Estimates for ideal, clean interfaces

Calculations on a NiSi2(110)/YNbO4(010) stack with ML-r²SCAN+rVV10 (remark: this method failed a lab check: work of separation) yield a work of separation W_sep of 0.39 J/m2. Calculations on Ru(0001) on a TiSi(001) substrate with ML-r²SCAN+rVV10 (remark: this method has passed no lab check, and failed one on pairs that react) yield a work of separation W_sep of 4.63 J/m2. Calculations on I41/amd Sn(100) on Pm-3m ZrRh3(111) with ML-r²SCAN+rVV10 yield a work of separation W_sep of 2.99 J/m2. With ML-r²SCAN+rVV10, we obtain for Pm-3m NbIr3(110) on R-3m AgInO2(01-12) (remark: this method failed a lab check: work of separation) a work of separation W_sep of 2.15 J/m2.